Surrogate-model predictions

crystal	system	method	binding energy (positive if they attract) (Fermi level at the conduction band's bottom) [eV]
GaN	pair made of Sn on the Ga site and F on the N site	estimated HSE06	1.11